Wherever a method is named below, the value is a machine-learned estimate of what it would give, not a calculation or measurement. Some random noise has been added.

Method: estimated HSE06; property: trap binding energy (last interstitial only, all species neutral, positive if trapped); structure: a dopant-vacancy complex of composition SV in germanium with a single Cu interstitial attached; value: about 3.2 eV.
With exchange and correlation described by estimated HSE06, the interstitial-to-cluster binding energy for the Ni interstitial bound to a vacancy whose nearest neighbours include three S in germanium (remark: all defects neutral) is 1.9 eV.
Estimated HSE06 puts the pair binding energy for F on the Ge sublattice and Ba occupying one Si site in adjacent positions in the SiGe, ordered as zinc blende (the real alloy is random) lattice (remark: all defects neutral) at about 3.9 eV.
In the estimated HSE06 description of a vacancy with two Mg and one S on neighbouring lattice sites in germanium, the total complex binding energy (summed formation energies of the neutral constituents minus that of the neutral cluster) is 4.7 eV.
